Machine-learning estimates (not calculations)

[ML-RPBE] SrNiGeSi3(001) slab [No. 44]: nitrogen adsorption energy calculated with the RPBE functional = -0.06 eV
[ML-r²SCAN+rVV10] glassy W–Si–H (7 at.% W, 88 at.% Si and 5 at.% H, density 2.235 g/cm³) (remark: a learned potential made the glass): energy of formation ΔEf = 0.26 eV atom⁻¹
[ML-r²SCAN with HSE06 band edges] AuCu3 on O-terminated diamond(001) (remark: this method failed a lab check): n-type Schottky barrier height = 3.14 eV
[ML-HSE06] HfTa2N3 [No. 151]: predicted bandgap = 0.00 eV
[ML-r²SCAN] SrNiRb11 [C2/m]: plasma frequency ωp = 2.29 eV
[ML-r²SCAN] Cu2Ga2SeS3 [C2]: κL (avg., isotopically pure, 300 K, r2SCAN-BTE) = 9.2 W m⁻¹ K⁻¹
[ML-r²SCAN] Al2O3 covered by CoTa (remark: a learned potential made the glass): work of separation with slabs frozen at the interface geometry = 2.57 J/m2
[ML-r²SCAN+rVV10 with HSE06 band edges] monolayer MoSe2 on VN(100) (remark: this method failed a lab check): n-type Schottky barrier height = 0.34 eV
[ML-r²SCAN] Pd [Fm-3m], dilute Fe solute: heat of solution ΔH_sol from the pure element = -0.81 eV
[ML-r²SCAN] HfPt2Zn2 [No. 12]: predicted bandgap = 0.00 eV
[ML-r²SCAN] LaBiNb2O2N4(112) slab [No. 26]: valence band maximum below the vacuum level = 5.22 eV
[ML-r²SCAN+rVV10 with HSE06 band edges] cubic InP (111)A/tetragonal CuGaS2 (110) heterostructure: valence band offset of InP with respect to CuGaS2 = 0.21 eV
[ML-r²SCAN] glassy Si-Sc-La-O-N (cation ratio Si:Sc:La = 61:32:7, N/(N+O) = 0.35) (remark: a learned potential made the glass): per-atom formation energy = -2.51 eV atom⁻¹
[ML-r²SCAN] amorphous Mg48Ir44Al8 oxide (remark: a learned potential made the glass): predicted energy gap including band tails = 2.80 eV
[ML-r²SCAN+rVV10] Fe (110)/single-layer TiS3 junction: unrelaxed interfacial cleavage energy = 3.70 J/m2
[an ML model of a dielectric-dependent hybrid + spin-orbit coupling] interface of KTaO3 with BaSn0.75Ge0.25O3, coherently strained to (001)-oriented NdScO3 (remark: this method failed a lab check): valence band offset of KTaO3 with respect to BaSn0.75Ge0.25O3 = 0.13 eV
[ML-r²SCAN+rVV10 with HSE06 band edges] orthorhombic YCuS2 (100)/tetragonal SrWO4 (001) heterostructure: valence band offset of YCuS2 with respect to SrWO4 = 3.29 eV
[ML-r²SCAN] Ca6Ag16Se [No. 229]: plasma frequency ωp = 3.74 eV
[ML-HSE06 + spin-orbit coupling] interface of AlAs0.9375P0.0625 with Al0.6875Ga0.3125As, coherently strained to (001)-oriented GaAs0.25P0.75 (remark: this method failed a lab check): valence band offset of AlAs0.9375P0.0625 with respect to Al0.6875Ga0.3125As = -0.23 eV
[ML-r²SCAN+rVV10] cubic potassium metatantalate(100) slab: specific surface energy = 1.10 J/m2
[ML-r²SCAN] K2PdSn(331) slab [No. 216]: specific surface energy = 0.23 J/m2
[ML-r²SCAN+rVV10] Rb6Y4UTiTe12 [P3]: mh* = 15.0 mₑ
[ML-r²SCAN] amorphous Sb84Sr16 oxynitride with 29% N (remark: a learned potential made the glass): per-atom formation energy = -1.45 eV atom⁻¹
[ML-PBEsol] YNiGe2 [No. 25]: bulk resistivity at room temperature = 26.6 μΩ cm
[ML-r²SCAN+rVV10] amorphous Hf54Al46 oxynitride with 22% N (remark: a learned potential made the glass): energy of formation ΔEf = -3.04 eV atom⁻¹
[ML-r²SCAN+rVV10 with HSE06 band edges] plumbous oxide [No. 129], vanadium incorporated on the Pb sublattice (remark: further charges may be stable): charge-state transition level (1+/0) referenced to the VBM = 1.65 eV
[ML-r²SCAN] V2Ga3C(112) slab [No. 44]: specific surface energy = 1.47 J/m2
[ML-r²SCAN] CoZn4 [No. 87], Zn_Co + Co_Zn antisite pair, charge: 0: swap energy ΔE_swap for two nearby atoms = 0.36 eV
[ML-r²SCAN+rVV10] hexagonal Ti3AlC2 (0001)/orthorhombic TiSi (210) (remark: this method failed a lab check): interface separation energy = 3.76 J/m2
[ML-r²SCAN+rVV10 with HSE06 band edges] orthorhombic PdGe (111) on top of orthorhombic Sb2S3 (100) (remark: this method failed a lab check): n-type Schottky barrier height = 0.55 eV
[an ML model of a learned potential] glassy Si-Y-La-O-N (cation ratio Si:Y:La = 86:10:4, N/(N+O) = 0.28): mass density = 2.98 g cm⁻³
[ML-r²SCAN+rVV10 with HSE06 band edges] orthorhombic Pd3Te2 (010) on top of orthorhombic GeS (100), lattice match 2 (remark: this method failed a lab check): n-type Schottky barrier height = 0.95 eV